Compound  Space group  System  Functional  Remark  Result
Sc8CrGe2Se5S2  Pmmn, orthorhombic  -  ML-DFT-r2SCAN  -  plasma energy 2.25 eV
LaY2S3  P63/mmc, hexagonal  -  ML-DFT-r2SCAN  -  ΔHf -2.27 eV/atom
W4CoIr5  P-1, triclinic  -  ML-DFT-r2SCAN  -  plasma energy 3.64 eV
Sr8InPt2  Immm  -  ML-DFT-r2SCAN  -  plasma energy 2.03 eV
CsSnF3  Pnma  (120) surface, from the bulk band edges  ML-DFT-r2SCAN  -  VBM depth below vacuum 5.52 eV
amorphous Ni33Ta28Si26Hf13 oxide  -  -  ML-DFT-r2SCAN  a learned potential made the glass  static dielectric constant 11.4
NbB2/CdTe(110) interface  -  -  ML-DFT-r2SCAN  -  γ_int 1.35 J/m^2
CuPd2Rh3Au12  Pm, monoclinic  -  ML-DFT-r2SCAN  -  ΔHf 0.03 eV/atom
FeGe/N-terminated diamond(110) interface  -  -  ML-DFT-r2SCAN  -  γ_int 5.07 J/m^2
Sr3Ag2Sn  Cmmm, orthorhombic  Sn–Sr exchange defect, charge: 0  ML-DFT-r2SCAN  -  close anti-site pair energy 2.26 eV
(10-10)-oriented S3Co2Hg3 surface  P-62m, hexagonal  -  an ML model of the study of adsorption in HSE06 (starting from r²SCAN's structures)  -  CO adsorption energy (HSE06) -0.73 eV
non-crystalline TaSiTe (atomic ratio Ta:Si:Te = 11:13:76)  -  -  ML-DFT-r2SCAN  a learned potential made the glass; the modulus is about 15% above a fully relaxed glass's  Young's modulus 20.3 GPa
SrRuGa2  R-3m, rhombohedral  -  ML-DFT-r2SCAN  -  G-modulus 31.6 GPa
(010)-oriented Pd4Au2Al surface  P1, triclinic  -  ML-DFT-r2SCAN  -  workfunction 4.96 eV
C20H18N2O2S2  P-1  -  ML-r²SCAN+rVV10  -  me* 5.1 m_e
P6/mmm YSi2(10-11) on P4/nmm ZrSiS(001)  -  -  ML-r²SCAN+rVV10  this method failed a lab check  W_sep 0.62 J/m^2
ZrVSi/ZnO(10-10) interface  -  -  ML-r²SCAN with HSE06 band edges  this method failed a lab check  n-type SBH -0.20 eV
Al  P63/mmc  dilute La solute  ML-DFT-r2SCAN  -  enthalpy of solution from the pure element 0.24 eV
(100)-oriented Fe2Pd2Pt surface  I4/mmm, tetragonal  -  ML-DFT-r2SCAN  -  surface energy 1.97 J/m^2
(101)-oriented Y3MoN5 surface  I4/mcm, tetragonal  from the bulk band edges  ML-DFT-r2SCAN  -  VBM depth below vacuum 4.43 eV
In2AlAsS3  Cm, monoclinic  -  ML-r²SCAN+rVV10  without LO-TO splitting  top zone-centre optical mode 478 cm-1
Bi2ZrRh4Sb3  P-4m2, tetragonal  -  ML-DFT-r2SCAN  -  G-modulus 38.8 GPa
(110)-oriented La8GaAl7O24 surface  Pm-3m, cubic  -  ML-DFT-r2SCAN  -  surface energy 1.72 J/m^2
NaTa0.5Nb0.5O3/LaAl0.75Lu0.25O3 on YIn0.75Lu0.25O3(001)  -  -  an ML model of a dielectric-dependent hybrid + spin-orbit coupling  this method failed a lab check  conduction band step from NaTa0.5Nb0.5O3 to LaAl0.75Lu0.25O3 2.49 eV